Estimates from a network trained on simulations for possibly hypothetical materials (not simulated directly):

| Compound | Symmetry | Case | Functional | Remark | Result |
|---|---|---|---|---|---|
| Na2Se | Pnma | - | ML-r2SCAN+rVV10 | without LO-TO splitting | maximum zone-center phonon frequency (no LO-TO splitting) 211 1/cm |
| TiPt3/AlSb(001) stack | - | - | ML-r2SCAN with HSE06 band edges | this method failed a lab check | electron Schottky barrier 1.07 eV |
| Mg9Ge3SO2 | P-1 | O on Ge's site | ML-r2SCAN+rVV10 with HSE06 band edges | further charges may be stable | trap level Et − Ev (1+/0) 0.61 eV |
| Sb | R-3m | Ru at infinite dilution | ML-r2SCAN+rVV10 | - | enthalpy of dissolution of the solute from its elemental form 1.32 eV |
| Br4Cs2Ge | Pnma | - | ML-HSE06 | - | predicted Eg 3.98 eV |
| Ba3Ga3La5Rh | Cmc21 | - | ML-r2SCAN+rVV10 | - | E_form -0.40 eV/atom |
| BTi2 | I4/mcm | (112)-oriented surface | ML-r2SCAN | - | work function φ 3.15 eV |
| BLiO5Te | Cc | - | ML-PBE0 | - | predicted Eg 5.06 eV |
| Hf3Nb in contact with a-Al2O3, with 4.5 O/nm² at the interface | - | - | ML-r2SCAN | a learned potential made the glass | unrelaxed work of separation 2.92 J/m² |
| amorphous As29Sb16Se55 | - | - | ML-r2SCAN+D3 | a learned potential made the glass | per-atom formation energy -0.07 eV/atom |
| NTi2 | P42/mnm | neutral N vacancy, N-rich | ML-r2SCAN | - | defect formation enthalpy ΔHf 4.65 eV |
| fcc Cu | - | Ta at infinite dilution | ML-r2SCAN | - | enthalpy of dissolution of the solute from its elemental form 1.39 eV |
| Ba2ClF7Ni2 | P21/m | at 300 K | ML-r2SCAN+U | - | monoisotopic lattice thermal conductivity 1.56 W/m-K |
| GaN4PZn2 | I-4 | Ga-site Si | an ML model of the study of a defect (r2SCAN, against HSE06's band edges) | further charges may be stable | defect formation enthalpy at mid-gap EF under the growth conditions most favourable to the defect 0.11 eV |
| In0.25Al0.5625Ga0.1875As0.3125Sb0.6875/GaSb, (001) orientation, at the in-plane lattice constant of GaSb | - | - | ML-HSE06 + SOC | this method failed a lab check | ΔEc (GaSb relative to In0.25Al0.5625Ga0.1875As0.3125Sb0.6875) -0.15 eV |
| BrCMgSc | P63mc | - | ML-r2SCAN | - | E_form -0.90 eV/atom |